orthorhombic PtTi3C (No. 63) by ML-r²SCAN => elastic constant (C12) 131 GPa
rhombohedral In2Pd2Rh4C (No. 160) by ML-r²SCAN => elastic constant (C12) 153 GPa